Surrogate-model predictions

When In on Hf's site next to Y on Hf's site in monoclinic HfO2 in P21/c is calculated with surrogate HSE06, the binding energy (attraction positive) for In_Hf(0) + Y_Hf(0) → In_Hf–Y_Hf(0) is 1.06 eV.